Estimates, from a fitted model

For each compound: ML-estimated enthalpy of formation [eV/atom]; ML-estimated volume per atom V₀ [Å³]
Cs2I6Pu, -1.55 46
NpPd13, -0.16 15.6
USnO4, -2.88 13.2
CsPaO3, -3.38 17.5
Th0.05Ru0.95S1.92, -0.75 15.0
HgPoRu3Si6, -0.31 16.5
As2O7Th, -2.30 14.7
USn2O6, -2.59 13.0